ML-r2SCAN+U predicts that the (10-10) facet of K2 La1 O9 Os1 Ti2 in P-3m1, no. 164 has an ionization energy of 4.53 eV.
ML-DFT (r2SCAN) predicts that the (10-1) facet of S4 Si1 Yb2 in P2_1/m, no. 11 has an ionization energy of 3.06 eV.